Learned estimates of DFT results.

compound & symmetry & theory & electronic contribution to the dielectric constant \\
\hline
rhombohedral RbHf$_2$(AsO$_4$)$_3$ & R$\bar{3}$c & ML-r2SCAN & 2.94 \\